Machine-learning estimates, not calculations

- Pnma LaInO3(110)/I41/amd HfSiO4(101) junction: ML-estimated r2SCAN+rVV10 work of separation 1.68 J/m²
- P63/mmc Be(0001)/P4/nmm Ba2OTe(001) junction: ML-estimated r2SCAN+rVV10 (remark: this method failed a lab check: work of separation) work of separation 0.59 J/m²
- Ta-terminated TaB2(0001)–Na(110) interface: ML-estimated r2SCAN+rVV10 (remark: this method has passed no lab check, and failed one on pairs that react) work of separation 1.39 J/m²
- Pnma GeSe(100)/R-3m SrCeN2(10-14) junction: ML-estimated r2SCAN+rVV10 work of separation 1.04 J/m²
- R-3m RbErS2(10-14)/F-43m GaAs(110) junction: ML-estimated r2SCAN+rVV10 work of separation 0.52 J/m²
- Fm-3m TiN(100) on Fm-3m HfC(100): ML-estimated r2SCAN+rVV10 work of separation 1.38 J/m²
- I41/amd Mo2N(001)/Pm-3m NdZn(100) junction: ML-estimated r2SCAN+rVV10 work of separation 2.94 J/m²
- Cmcm ScGe2(021)/I4/mmm Cs2HgO2(101) junction: ML-estimated r2SCAN+rVV10 (remark: this method failed a lab check: work of separation) work of separation 0.39 J/m²
- Ti(0001) on Hf-ended HfB2(0001) (aluminium diboride structure): ML-estimated r2SCAN+rVV10 (remark: this method has passed no lab check, and failed one on pairs that react) work of separation 4.48 J/m²
- Pa-3 PdSb2(100)/Cc Ga2Se3(010) junction: ML-estimated r2SCAN+rVV10 (remark: this method failed a lab check: work of separation) work of separation 0.62 J/m²
- Ibam Ti6Ge5(110)/Pm-3m TiIr3(111) junction: ML-estimated r2SCAN+rVV10 work of separation 4.88 J/m²
- Fm-3m ThP(100)/P-31m BaSb2O6(11-20) junction: ML-estimated r2SCAN+rVV10 (remark: this method failed a lab check: work of separation) work of separation 2.78 J/m²